Surrogate-model predictions

| compound | case | theory | binding energy Eb (neutral defects, energy cost of separating the pair) [eV] |
|---|---|---|---|
| sapphire (aluminum(III) oxide) | (Nb_Al + Ca_Al) complex | ML-predicted hybrid DFT (HSE06) | 4.72 |